an ML model of a dielectric-dependent hybrid + spin-orbit coupling gives β-Al1.5Ga0.5O3/β-AlIn0.25Ga0.75O3 (substrate: β-Ga2O3(−201)) (remark: this method failed a lab check) a hole barrier from the first layer into the second of -0.3 eV.

an ML model of a dielectric-dependent hybrid + spin-orbit coupling predicts that SrZr0.75Hf0.25O3/BaSn0.5Ge0.5O3 (substrate: Ba0.5Sr0.5TiO3(001)) (remark: this method failed a lab check) has a hole barrier from the first layer into the second of -0.3 eV.

an ML model of a dielectric-dependent hybrid + spin-orbit coupling gives KTaO3/SrZr0.75Sn0.25O3 (substrate: KNbO3(001)) (remark: this method failed a lab check) a hole barrier from the first layer into the second of 0.3 eV.

an ML model of a dielectric-dependent hybrid + spin-orbit coupling gives K0.5Na0.5SbO3/KNbO3 on NdGaO3(001) (remark: this method failed a lab check) a hole barrier from the first layer into the second of -0.6 eV.

an ML model of a dielectric-dependent hybrid + spin-orbit coupling predicts that β-Ga2O3/β-AlGaO3 on β-Al1.25Ga0.75O3(001) (remark: this method failed a lab check) has a hole barrier from the first layer into the second of 0.1 eV.

an ML model of a dielectric-dependent hybrid + spin-orbit coupling gives SrZrO3/PbSnO3 (substrate: PbZr0.75Ti0.25O3(001)) (remark: this method failed a lab check) a hole barrier from the first layer into the second of -1.0 eV.

an ML model of a dielectric-dependent hybrid + spin-orbit coupling gives β-Al0.75In0.25GaO3/β-In0.5Ga1.5O3 (substrate: β-Al0.25Ga1.75O3(010)) (remark: this method failed a lab check) a hole barrier from the first layer into the second of 0.0 eV.

an ML model of a dielectric-dependent hybrid + spin-orbit coupling gives NaTaO3/Sr0.5Ca0.5SnO3 (substrate: KNbO3(001)) (remark: this method failed a lab check) a hole barrier from the first layer into the second of 0.6 eV.

an ML model of a dielectric-dependent hybrid + spin-orbit coupling predicts that Ba0.5Ca0.5TiO3/BaSnO3 (substrate: K0.5Na0.5TaO3(001)) (remark: this method failed a lab check) has a hole barrier from the first layer into the second of 0.8 eV.

an ML model of a dielectric-dependent hybrid + spin-orbit coupling predicts that Y0.5Bi0.5ScO3/Sr0.5Pb0.5SnO3 (substrate: KTaO3(001)) (remark: this method failed a lab check) has a hole barrier from the first layer into the second of 0.5 eV.

an ML model of a dielectric-dependent hybrid + spin-orbit coupling predicts that SrSn0.25Ti0.75O3/CaSnO3 (substrate: BaZr0.75Sn0.25O3(001)) (remark: this method failed a lab check) has a hole barrier from the first layer into the second of 0.8 eV.

an ML model of a dielectric-dependent hybrid + spin-orbit coupling predicts that AgNbO3/LaScO3 on LaYO3(001) (remark: this method failed a lab check) has a hole barrier from the first layer into the second of 0.8 eV.

an ML model of a dielectric-dependent hybrid + spin-orbit coupling predicts that AgNbO3/PbHfO3 (substrate: NaTaO3(001)) (remark: this method failed a lab check) has a hole barrier from the first layer into the second of 0.1 eV.

an ML model of a dielectric-dependent hybrid + spin-orbit coupling predicts that La0.5Y0.5Al0.5In0.5O3/NaNbO3 (substrate: NaTa0.75Nb0.25O3(001)) (remark: this method failed a lab check) has a hole barrier from the first layer into the second of 0.0 eV.

an ML model of a dielectric-dependent hybrid + spin-orbit coupling predicts that BiGaO3/Ba0.5Sr0.5TiO3 on KTaO3(001) (remark: this method failed a lab check) has a hole barrier from the first layer into the second of 0.6 eV.

an ML model of a dielectric-dependent hybrid + spin-orbit coupling gives β-In0.5Ga1.5O3/β-Al0.25In0.25Ga1.5O3 (substrate: β-Ga2O3(010)) (remark: this method failed a lab check) a hole barrier from the first layer into the second of 0.0 eV.